Neither calculated nor measured, every value below is a machine-learned model's estimate of what the named method would find. Some random noise has been added.

The estimated HSE06 data give the attachment energy (one extra neutral interstitial joining a neutral cluster, positive if bound) for the complex formed when the C interstitial joins the vacancy-centred Al4V cluster in silicon as 4.97 eV.
With the estimated r2SCAN functional, the work of separation for the Tl(0001)-on-Zr-ended 211 MAX-type Zr2SnC(0001) interface carrying H at 10.2 atoms per nm² (remark: not checked against measurements) works out to 0.19 J/m2.
Within the estimated HSE06 approximation, the binding energy (separated minus paired, all defects neutral) for the first-neighbour pair formed by one Br atom in place of a host O atom and a single Re atom replacing Zr in zircon, ZrSiO4 takes the value 4.7 eV.
This section concerns an interface holding Mg at 5.6 atoms per nm² between Na(110) and fluorite-type SrF2(111) (remark: this method failed a lab check: a work of adhesion's change between two substrates), whose relaxed interfacial work of separation in estimated r2SCAN+rVV10 is 0.4 J/m².
The table lists the estimated r2SCAN impurity-modified work of separation for Cd(0001)/V-ended VB2(0001) (aluminium diboride structure) with 3.7 atoms/nm² of C between film and substrate (remark: not checked against measurements) as 1.7 J/m².
The estimated r2SCAN+rVV10 number for the work of separation after relaxation of a film of Pd(001) on SrMoO3(110) (cubic perovskite structure) with 4.5e14 Mn atoms per square centimetre at the interface (remark: this method has passed no lab check, and failed one on pairs that react) is about 2.35 J/m2.
As for the Ru(0001)/rutile-type TiO2(110) boundary decorated with 2.6 Zr atoms per square nanometre (remark: not checked against measurements), the relaxed interfacial work of separation with estimated r2SCAN comes out at 1.8 J/m².
For the pair binding energy (energy of the isolated neutral defects minus that of the neutral pair) of the Na_i defect adjacent to one Cl atom in place of a host O atom in BeO, estimated HSE06 yields -0.41 eV.
The estimated HSE06 neutral complex binding energy for a pair of adjacent defects in SiGe, ordered as zinc blende (the real alloy is random) comprising one Sc atom in place of a host Si atom and S at an interstitial site is 2.1 eV.
In estimated HSE06, the pairing energy (isolated neutral defects minus neutral pair, positive if bound) associated with B occupying one Zn site immediately neighbouring P at a site normally held by O in wurtzite ZnO is 1.7 eV.
If you need the relaxed separation energy per unit area for the Ni(111)/MgGa2O4(001) (spinel structure) interface after the addition of O at a coverage of 2/3 ML (remark: this method failed a lab check: a work of adhesion's change between two substrates), estimated r2SCAN+rVV10 gives 0.4 J/m².
If you need the pairing energy (isolated neutral defects minus neutral pair, positive if bound) for a complex of one Ni atom in place of a host Zr atom and Cl at an interstitial site at nearest-neighbour separation in ZrO2 (P21/c), estimated HSE06 gives 1.40 eV.
Applied to a single Cl interstitial in the first coordination shell of one Nb atom in place of a host Cd atom in zinc-blende CdTe, estimated HSE06 gives the pair dissociation energy (energy needed to split the neutral pair into isolated neutral defects) as about 2.1 eV.
The short answer is that the estimated HSE06 interstitial-to-cluster binding energy for an extra Pt atom between lattice sites bound to a complex of one vacancy and four Sb on adjoining lattice sites in germanium (remark: all defects neutral) is 2.0 eV.
The estimated r2SCAN+rVV10 value of the relaxed work of adhesion for Al(111)/rock salt-type HfC(110) with 9.3 atoms of O per square nanometre between film and substrate (remark: this method has passed no lab check, and failed one on pairs that react) is 3.06 J/m2.
The sequential binding energy (energy with which the preformed neutral cluster holds one further neutral interstitial) that estimated HSE06 assigns to Cl at an interstitial site bound to a vacant site bordered by three C in substitutional positions in Si (Fd-3m) is 5.0 eV.
For the relaxed separation work (lower of the values for leaving the impurity on the film or on the substrate) of baddeleyite-type HfO2(001) coated with Ru(0001), with S impurities at 1.0e15 cm⁻² at the boundary (remark: not checked against measurements), estimated r2SCAN yields about 0.0 J/m².
The predicted work of separation for a film of K(110) on B-ended Ta2B(001) (CuAl2 structure) with 3.0e14 Ti atoms per square centimetre at the interface (remark: this method has passed no lab check, and failed one on pairs that react), using estimated r2SCAN+rVV10, is about 0.87 J/m².
